Estimates, from a fitted model

# ML-estimated volume per atom [Å³]; ML-estimated heat of formation [eV/atom]
Li<sub>2</sub>Al<sub>12</sub>Se<sub>19</sub>: 24 -1.16
SmIrSb: 22 -0.97
monoclinic CaGe<sub>2</sub>N<sub>2</sub>O<sub>2</sub> [P2<sub>1</sub>, monoclinic]: 13.4 -1.49
Ga<sub>4</sub>Hg<sub>11</sub>P<sub>4</sub>Br<sub>16</sub>: 30 -0.62
K<sub>2</sub>La<sub>2</sub>GeAs<sub>4</sub>: 29 -0.97
K<sub>3</sub>BN<sub>2</sub>: 19.6 -0.59
Tl<sub>0.95</sub>Ag<sub>0.05</sub>InSe<sub>2</sub>: 28 -0.56
orthorhombic CsHgP<sub>3</sub>O<sub>9</sub> [P2<sub>1</sub>2<sub>1</sub>2<sub>1</sub>, orthorhombic]: 15.6 -2.17
Mo<sub>2</sub>SO<sub>3</sub>: 12.6 -1.77
H7C5SN2BrO3: 11.4 -0.29
Ca(BH)<sub>2</sub>: 10.2 -0.46
K<sub>3</sub>Er<sub>3</sub>P<sub>4</sub>S<sub>16</sub>: 24 -1.25
tetragonal K<sub>0.97</sub>Na<sub>0.03</sub>FeAs [P4/nmm, tetragonal]: 23 -0.41
SmAl6Sn6 [#71]: 23 -0.18
LaTiOs: 22 -0.34
Dy2Sr3Cu9As7: 18.6 -0.72
CsAuCl<sub>4</sub>O<sub>12</sub>: 16.5 -0.29
ErSi<sub>2</sub>Cu<sub>2</sub>: 15.5 -0.57
ReH4O3Cl2F4: 13.9 -1.35
HoKO12P4: 13.5 -2.79
tetragonal Ce<sub>2</sub>H<sub>2</sub>Pt [I4/mmm, tetragonal]: 17.4 -0.85
Cs<sub>13</sub>In<sub>6</sub>As<sub>10</sub>O<sub>2</sub>: 36 -0.69
cubic Lu<sub>2</sub>MnO<sub>4</sub> [Fd-3m, cubic]: 13.6 -3.35
ZrCuH<sub>8</sub>C<sub>2</sub>I<sub>6</sub>N: 21 -0.46
Li<sub>3</sub>HSnF<sub>8</sub>: 10.5 -2.78
monoclinic Na<sub>2</sub>Cu<sub>2</sub>P<sub>2</sub>O<sub>7</sub>F<sub>1.9</sub>Br<sub>0.1</sub> [C2/c, monoclinic]: 11.8 -2.22
TiH10C4NCl3: 11.9 -0.42
Al<sub>2</sub>PdCl<sub>6</sub>O: 24 -1.67
CeGeBO<sub>5</sub>: 11.8 -2.89
InSb<sub>0.8</sub>P<sub>0.2</sub>: 32 -0.18
BrH8I3N4O2S2 [P21/c]: 16.8 -0.22
orthorhombic CsInSiO<sub>4</sub> [Pnma, orthorhombic]: 16.5 -2.51